Learned estimates of DFT results for materials that may not exist (not simulated directly):

1. Zr₅FeCoGe₆ in Pm: ML-r²SCAN B_0 130 GPa
2. SrHgSI in Pna2₁: ML-r²SCAN B_0 24.7 GPa